Estimated by a model fitted to DFT

compound & space group & case & functional & migration barrier [eV] \\
\hline
Si2N2O & Cmc21 & Ti_i, q = +3, orthorhombic & surrogate r2SCAN & 1 \\